Learned estimates of DFT results for materials that may not exist:

According to ML-HSE06, amorphous Ta38Ti36Sr26 oxide (remark: a learned potential made the glass) has an estimated E_g including tail states of 4.4 eV. According to ML-r2SCAN+rVV10, amorphous C-N (16 at.% N, balance C, 2.375 g/cm3) (remark: a learned potential made the glass) has a modulus of elasticity in tension of 290 GPa. According to ML-r2SCAN, amorphous Zr47P37Al16 oxide (remark: a learned potential made the glass) has a dielectric constant κ (static) of 11. According to ML-r2SCAN+D3, amorphous S-As-Se-Si (23 at.% As, 23 at.% Se and 16 at.% Si, balance S) (remark: a learned potential made the glass) has an energy of formation (E_form) of -0.3 eV/atom. According to ML-r2SCAN+rVV10, triclinic Si₃H₅F₆FeN₄O₃P (P-1) has an electron effective mass m* of 14 m_0. At the ML model of a dielectric-dependent hybrid with spin–orbit coupling level, the SrHf₀.₇₅Zr₀.₂₅O₃/KTaO₃ heterojunction, coherently strained to (001)-oriented BaSnO₃ (remark: this method failed a lab check) shows a conduction band offset ΔE_c (positive if lower in SrZr₀.₂₅Hf₀.₇₅O₃) of -2.2 eV. At the ML-r2SCAN with HSE06 band edges level, a N atom occupying a Se lattice site in cubic ordered Mg₀.₂₅Zn₀.₇₅Se (P-43m) (remark: further charges may be stable) shows an acceptor ionization energy (0/-1) of 0.2 eV. At the ML-r2SCAN level, trigonal BaZnSr₂O₂S₂ (P3m1) shows a m_h* of 1.7 m_0.